Output of a DFT surrogate for real and hypothetical materials (not first-principles results):

When S on Se's site in HgSc2Se4 (Fd-3m) (in the growth that favours it most) is calculated with ML-r²SCAN with HSE06 band edges (remark: further charges may be stable), the formation energy with Fermi level in mid gap is 0.2 eV.